Machine-learning estimates, not calculations

| Formula | Space group | Case | Theory | Remark | Result |
|---|---|---|---|---|---|
| quartz (SiO2) | P3221 | nearest-neighbor pair of interstitial O and an extra, interstitial Cu atom | ML-HSE06 | shallow levels aren't counted | position of the +2/+1 level above the VBM 0.74 eV |
| 4H-SiC | P63mc | nearest-neighbor pair of substitutional Ga on the Si sublattice and a Cl_Si substitution | ML-predicted HSE06 | shallow levels aren't counted | -1/-2 charge-state transition energy above the VBM 2.92 eV |
| cubic diamond (C) | - | nearest-neighbor pair of a carbon vacancy and gallium on the carbon site | ML-predicted HSE06 | shallow levels aren't counted | -1/-2 thermodynamic level (from VBM) 3.34 eV |
| wurtzite GaN | - | single C interstitial directly beside one Y atom in place of a host Ga atom | ML-predicted HSE06 | shallow levels aren't counted | (+1/0) level measured from the valence band maximum 1.85 eV |
| polar orthorhombic HfO2 | - | complex of P on the Hf site and Si at a Hf site | ML-estimated HSE06 | shallow levels aren't counted | transition level above valence band (+2/+1) 0.8 eV |
| α-Al2O3 | R-3c | nearest-neighbour configuration of the Ba-on-Al substitution and the K_Al substitutional defect | surrogate HSE06 | shallow levels aren't counted | 0/-1 thermodynamic level (from VBM) 1.68 eV |
| wurtzite AlN | P63mc | complex of Hf in place of one Al atom and Sn substituting for Al | ML-estimated HSE06 | shallow levels aren't counted | -1/-2 ionization level above the VBM 5.39 eV |
| rutile TiO2 | - | one C atom in an interstitial position adjacent to the N-on-O substitution | ML-estimated HSE06 | shallow levels aren't counted | transition level above valence band (+1/0) 2.69 eV |
| BN | F-43m | complex of Ga in place of one B atom and Y in place of one B atom | estimated HSE06 | shallow levels aren't counted | (0/-1) level measured from the valence band maximum 5.48 eV |